Formula; Symmetry; Case; Functional; Remark; Result
YRu2Si2; I4/mmm; neutral Ru vacancy, Ru-rich; ML-r2SCAN; -; defect formation energy 2.54 eV
body-centered tetragonal In; -; dilute limit of S doping; ML-r2SCAN; -; heat of solution from its element 0.11 eV
L21 TaCo2Si; -; neutral V_{Si} defect, Si-rich; ML-r2SCAN; -; defect formation energy 2.17 eV
fcc Zn; -; dilute limit of Ag doping; ML-r2SCAN; -; heat of solution from its element 0.24 eV
Cu3ZnTa12Y8; P4/nmm; -; ML-r2SCAN; -; shear modulus 37.8 GPa
a-Al2O3 covered by VMo; -; -; ML-r2SCAN; "a learned potential made the glass; this method failed a lab check"; effective work function 3.94 eV
ZrHfBa2O6(111) slab; Fm-3m; -; ML-r2SCAN; -; surface energy 1.79 J/m2
Co3Ag13H24O4F6; C222; -; ML-HSE06; -; predicted band gap 0.80 eV
SrTa2O11As2(0001) slab; R-3m; -; ML-r2SCAN; -; ionization energy 5.74 eV
TaLi3S4; P-43m; -; ML-r2SCAN; -; bulk modulus 13.5 GPa
single-layer HfS2 contacted by HfTe2; -; -; ML-r²SCAN+rVV10; -; unrelaxed work of separation 0.22 J/m²
Ru3Pt on amorphous Al2O3 with 7 O/nm² between them; -; -; ML-r2SCAN; a learned potential made the glass; unrelaxed work of separation 1.52 J/m²
CuPmOSe; P4/nmm; -; ML-GW (G₀W₀@r²SCAN); 4f levels left out; predicted band gap 2.31 eV
Hf2Y3CSe4; Cmmm; -; ML-r2SCAN; without LO-TO splitting; top optical phonon 558 cm-1
Sc2BiTe; R-3m; (01-12) surface; ML-r2SCAN; -; surface energy 0.67 J/m2
Ti3OsRu; I4mm; -; ML-PBEsol; -; shear modulus 107 GPa
AgNbO3/KTa0.5Nb0.5O3 on BaHf0.75Ti0.25O3(001); -; -; an ML model of a dielectric-dependent hybrid + SOC; this method failed a lab check; hole barrier from the first layer into the second 0.52 eV
monolayer PdSe2 on Cu(111); -; -; ML-r²SCAN+rVV10; -; unrelaxed work of separation 1.87 J/m²
Mo2C(101) covered by TiAl(101); -; -; ML-r²SCAN+rVV10; this method failed a lab check; work of separation 4.17 J/m²
Zr3N4(21-30) slab; P63/m; -; ML-r2SCAN; -; ionization energy 4.93 eV
tetragonal TaP(001) deposited on zircon-type ZrSiO4(100); -; -; ML-r²SCAN+rVV10; this method failed a lab check; work of separation 2.16 J/m²
Sr4GeSe2; I-42d; -; ML-r2SCAN; -; energy of formation -1.56 eV/atom
ordered SrTe0.5S2.5; I4/m; -; ML-r2SCAN; -; predicted band gap 1.02 eV
B2 HoMg(100) contact to cubic ZnGa2O4(100); -; -; ML-r²SCAN+rVV10 with HSE06 band edges; "this method failed a lab check; 4f levels left out"; electron barrier 0.23 eV